Estimates for ideal, clean interfaces

Formula	Method	W_sep [J/m2]
B2 ErMg(111) deposited on hexagonal Mg(0001)	ML-r²SCAN+rVV10	1.7